Crystal; Symmetry; Functional; Conduction spin splitting coefficient α [eV Å]
ordered Cs₀.₂₅Na₀.₇₅SbO₃; R3̄; ML-r²SCAN + spin-orbit coupling; 0.0000
LaTmS₃; P2/m; ML-r²SCAN + spin-orbit coupling; 0.0000
C₄H₁₂Cl₄Se₂Po; P2₁/c; ML-r²SCAN + spin-orbit coupling; 0.0000
FrBe₄As₃; P4/mmm; ML-r²SCAN + spin-orbit coupling; 0.0000